Estimates from a network trained on simulations for materials that may not exist:

Task: estimate the ML-GGA-PBEsol result for the (101) surface of MnAu₂ in I4/mmm, No. 139.
Answer: WF 4.61 eV

Task: estimate the ML-r2SCAN+rVV10 result for CrB-structured TaB (101) with a CuZn (110) overlayer (remark: this method failed a lab check).
Answer: work of separation 3.35 J m-2

Q: What does ML-r2SCAN+rVV10 with HSE06 band edges give for rock salt-structured KCl (001) with a Re (0001) overlayer?
A: The E_c − E_F at the interface is 2.78 eV.

Task: estimate the ML-HSE result for La₄N₂Te₂Se in C2/m, No. 12.
Answer: estimated energy gap 1.32 eV